Predictions of a model fitted to DFT for real and hypothetical materials (not simulated directly)

crystal	theory	remark	EWF [eV]
Pt$_3$Pd/a-SiO$_2$ interface	ML-r2SCAN	a learned potential made the glass; this method failed a lab check	5.02